Surrogate-model predictions

* cubic TiRe (111) on top of orthorhombic tin sesquisulfide (001): ML-estimated r2SCAN+rVV10 (remark: this method failed a lab check: work of separation) work per unit area to separate the interface into two free surfaces 3.07 J/m2
* titanium disilicide (021) [Cmcm] on top of cubic beryllium sulfide (110): ML-estimated r2SCAN+rVV10 (remark: this method failed a lab check: work of separation) work per unit area to separate the interface into two free surfaces 0.49 J/m2
* F-43m InP(110) on P42/mnm MgF2(101): ML-estimated r2SCAN+rVV10 work per unit area to separate the interface into two free surfaces 0.36 J/m2
* orthorhombic scandium monogermanide (111) on top of cubic HfRu (110): ML-estimated r2SCAN+rVV10 work per unit area to separate the interface into two free surfaces 3.25 J/m2
* hexagonal palladium silicide (0001) on top of rhombohedral PtCoO2 (01-12): ML-estimated r2SCAN+rVV10 work per unit area to separate the interface into two free surfaces 2.24 J/m2
* orthorhombic Pt2Ge3 (001) on top of cubic rubidium bromide (100): ML-estimated r2SCAN+rVV10 (remark: this method failed a lab check: work of separation) work per unit area to separate the interface into two free surfaces 0.31 J/m2
* cubic aluminum (111) on top of orthorhombic zirconium monogermanide (001): ML-estimated r2SCAN+rVV10 work per unit area to separate the interface into two free surfaces 1.87 J/m2
* hexagonal titanium aluminum carbide 312 (0001) on top of silicon carbide (110) [F-43m]: ML-estimated r2SCAN+rVV10 (remark: this method failed a lab check: work of separation) work per unit area to separate the interface into two free surfaces 4.53 J/m2
* tetragonal platinum manganese (101) on top of cubic tantalum (110): ML-estimated r2SCAN+rVV10 work per unit area to separate the interface into two free surfaces 4.51 J/m2
* cubic silver (100) on top of hexagonal niobium nitride (10-11): ML-estimated r2SCAN+rVV10 work per unit area to separate the interface into two free surfaces 2.49 J/m2
* cubic CuAu3 (110) on top of cubic aluminum phosphide (110): ML-estimated r2SCAN+rVV10 (remark: this method failed a lab check: work of separation) work per unit area to separate the interface into two free surfaces 1.86 J/m2
* P-6m2 WN(10-10) on Pnma BaBr2(100): ML-estimated r2SCAN+rVV10 (remark: this method failed a lab check: work of separation) work per unit area to separate the interface into two free surfaces 0.26 J/m2
* I4/mmm ZrH2(101) on Fm-3m VN(100): ML-estimated r2SCAN+rVV10 work per unit area to separate the interface into two free surfaces 2.37 J/m2
* tetragonal indium (110) on top of hexagonal Ti3Se4 (10-10): ML-estimated r2SCAN+rVV10 work per unit area to separate the interface into two free surfaces 1.14 J/m2
* hexagonal Yb3Si5 (10-11) on top of orthorhombic Ru2Si (010): ML-estimated r2SCAN+rVV10 work per unit area to separate the interface into two free surfaces 3.38 J/m2
* P63/mmc Zr(10-10) on P-6m2 LiPd(10-10): ML-estimated r2SCAN+rVV10 work per unit area to separate the interface into two free surfaces 3.72 J/m2
* tetragonal titanium aluminide (101) on top of hexagonal ruthenium (10-10): ML-estimated r2SCAN+rVV10 work per unit area to separate the interface into two free surfaces 5.17 J/m2
* hexagonal aluminum diboride (10-11) on top of tetragonal SrGa4 (101): ML-estimated r2SCAN+rVV10 work per unit area to separate the interface into two free surfaces 1.78 J/m2
* cubic TmMg (100) on top of hexagonal zinc oxide (10-10): ML-estimated r2SCAN+rVV10 (remark: this method failed a lab check: work of separation) work per unit area to separate the interface into two free surfaces 2.9 J/m2
* cubic potassium zinc fluoride (100) on top of orthorhombic calcium chloride (010): ML-estimated r2SCAN+rVV10 work per unit area to separate the interface into two free surfaces 0.83 J/m2
* tetragonal BaCu2O2 (001) on top of tetragonal Ba2OTe (001): ML-estimated r2SCAN+rVV10 work per unit area to separate the interface into two free surfaces 0.78 J/m2
* orthorhombic copper monotelluride (001) on top of cubic hafnium oxide (111): ML-estimated r2SCAN+rVV10 (remark: this method failed a lab check: work of separation) work per unit area to separate the interface into two free surfaces 0.32 J/m2
* Im-3m Fe(110) on Cmcm ZrGe2(010): ML-estimated r2SCAN+rVV10 work per unit area to separate the interface into two free surfaces 3.64 J/m2
* tetragonal dimolybdenum boride (211) on top of orthorhombic Rb2Se3 (010): ML-estimated r2SCAN+rVV10 (remark: this method failed a lab check: work of separation) work per unit area to separate the interface into two free surfaces 1.65 J/m2